Surrogate-model predictions

formula, space group, case, theory, remark, result
diamond, -, Br-on-C substitution in the first coordination shell of the Be_i defect, ML-HSE06, shallow levels aren't counted, E(+3/+2) − E_VBM 0.81 eV
m-ZrO2, -, Re on Zr's site next to Y on Zr's site, estimated HSE06, shallow levels aren't counted, position of the -2/-3 level above the VBM 5.06 eV
β-Ga2O3, -, Cu-on-Ga substitution next to the As-on-Ga substitution, ML-HSE06, -, pair binding energy (As_Ga(+2) + Cu_Ga(0) → As_Ga–Cu_Ga(+2)) 0.38 eV
bulk hexagonal BN, -, C_B-Cu_i complex, ML-predicted HSE06, -, complex binding energy for total charge -2 1.43 eV
wurtzite GaN, P63mc, scandium at a gallium site next to tungsten in place of one gallium atom, ML-HSE06, shallow levels aren't counted, transition level above valence band (+3/+2) 1.21 eV
4H-SiC, -, chlorine atom occupying a silicon site next to tin at a carbon site, estimated HSE06, shallow levels aren't counted, thermodynamic charge transition level (-1/-2) from the valence band 3.05 eV
monoclinic HfO2, -, interstitial C next to interstitial Li, estimated HSE06, -, binding energy for E_F pinned at the conduction band's bottom 1.18 eV
fluorite CeO2, -, one Ca atom in place of a host Ce atom and one Ca atom in place of a host Ce atom on neighbouring sites, surrogate HSE06, -, energy gain upon Ca_Ce(0) + Ca_Ce(0) → Ca_Ce–Ca_Ce(0) 1 eV
theta-Al2O3, -, complex of Cu at an Al site and I replacing an O atom, ML-HSE06, shallow levels aren't counted, depth of the +3/+2 level below the CBM 6.44 eV
bixbyite In2O3, -, Hf on In's site next to W on In's site, estimated HSE06, shallow levels aren't counted, (+4/+3) level measured from the valence band maximum 2.22 eV
alpha-quartz SiO2, P3221, F_i-N_i complex, ML-estimated HSE06, -, pair binding energy (F_i(-1) + N_i(0) → F_i–N_i(-1)) 0.54 eV
hexagonal La2O3, -, nearest-neighbour configuration of the Br_O substitutional defect and the Li interstitial, ML-HSE06, -, binding energy (positive if they attract) (Br_O(+1) + Li_i(+1) → Br_O–Li_i(+2)) 0.06 eV
silicon, -, Co atom at an interstitial site beside a N_Si substitution, surrogate HSE06, -, binding energy with the Fermi level at the conduction band's bottom 1.52 eV
GaSb, -, "B interstitial in charge state -1, zinc-blende", surrogate r2SCAN, -, kinetic barrier to long-range diffusion 0.64 eV
zinc-blende AlAs, -, Sn substituting for Al and Mn at an interstitial site on neighbouring sites, surrogate HSE06, -, binding energy (positive if they attract) (Sn_Al(+1) + Mn_i(+1) → Sn_Al–Mn_i(+2)) -0.32 eV
rutile SnO2, -, interstitial H atom paired with C substituting for O at nearest-neighbour distance, ML-HSE06, -, E_B (neutral) 1.89 eV
zinc-blende ZnS, -, W_Zn bound to a nearest-neighbour Zn vacancy in the -2 charge state, ML-HSE06, -, kinetic barrier to long-range diffusion 1.75 eV
zinc-blende GaP, -, first-neighbour pair formed by an extra Ga atom between lattice sites and the Nb_Ga substitutional defect, ML-predicted HSE06, -, E_B (neutral) 1.52 eV
bixbyite Sc2O3, -, Cl on O's site next to a vacancy of O, ML-predicted HSE06, shallow levels aren't counted, thermodynamic 0/-1 level above the valence band 5.32 eV
zinc-blende InP, -, substitutional Ge on the In sublattice beside B replacing an In atom, surrogate HSE06, -, binding energy (positive if they attract) (between neutral defects) -0.08 eV
HfZrO4, Pc, "missing Hf atom beside Mn on the Zr site, an ordered alloy", ML-predicted HSE06, shallow levels aren't counted, (-1/-2) level measured from the valence band maximum 1.98 eV
zinc-blende BAs, -, single N interstitial immediately neighbouring one H atom in an interstitial position, surrogate HSE06, -, charge-conserving binding energy for H_i(0) + N_i(0) → H_i–N_i(0) 2.38 eV
CdTe, F-43m, "+1 state of Br atom at an interstitial site, zinc-blende", surrogate HSE06, -, rate-limiting migration barrier 0.64 eV
B4 ZnO, -, Be_Zn-Zn_i pair, surrogate HSE06, -, binding energy (positive if they attract) (between neutral defects) 0.86 eV